Neither calculated nor measured, every value below is a machine-learned model's estimate of what the named method would find. Some random noise has been added.

The ML-r²SCAN prediction for the dopant segregation energy (positive if the dopant prefers the semiconductor interior to every interface site) of the Bi_Si substitutional defect in the interfacial region of ZrSi2/Si(110) (remark: an idealized interface) is -1.51 eV.
Going by ML-HSE06, the total binding energy (energy released on assembling the neutral cluster from isolated neutral defects) for a vacancy decorated with two In and one Zn on adjacent substitutional sites in germanium should be 3.3 eV.
The ML-r²SCAN segregation energy per atom (most stable interface position minus a position inside the semiconductor) for the PdSn3/Si(001) interface with one tungsten atom in an interstitial position (remark: an idealized interface) is about -1.3 eV.
ML-HSE06 | a pair made of a substitutional cobalt impurity and a substitutional magnesium impurity in diamond cubic Si (Fd-3m) | association energy (neutral pair from neutral constituents, energy released on pairing) | 1.16 eV
The ML-r2SCAN+rVV10 data give the relaxed film-substrate work of separation for Ag(111) on Pd2Si(10-11) with carbon impurities at 1.3e15 cm⁻² where the two meet (remark: this method has passed no lab check, and failed one on pairs that react) as about 1.4 J/m².
For reference, the ML-HSE06 association energy (isolated defects minus complex) for neutral defects for the Ti–Ag complex (Tiᵢ–Ag_In) in CuAu-I ordered GaInAs₂ (ordered mixed crystal) is about 1.8 eV.
Going by ML-HSE06, the binding energy (cost of moving the two defects far apart, all species neutral) for aluminum on the Te sublattice in the first coordination shell of zinc substituting for Te in MoTe2 monolayer should be about 1.2 eV.
The value we adopt for the ML-HSE06 E$_{b}$ for neutral defects (positive if bound) of the $\mathrm{Au_{i}}$-$\mathrm{B_{i}}$ associate in alpha-quartz silica is 3.5 eV.
In the case of a single boron interstitial held at a monovacancy with two Ga substituted in its first shell in diamond-cubic germanium, the sequential binding energy (energy with which the preformed neutral cluster holds one further neutral interstitial) from ML-HSE06 is 5.6 eV.
With the ML-HSE06 functional, the binding energy of the added interstitial for the defect in Si made by adding sodium at an interstitial site to the SV complex (remark: all defects neutral) works out to about 2.3 eV.
Within the ML-HSE06 approximation, the pair binding energy (energy released on pairing) for neutral defects for a Na_i-Y_In pair in ZB InP takes the value 0.50 eV.
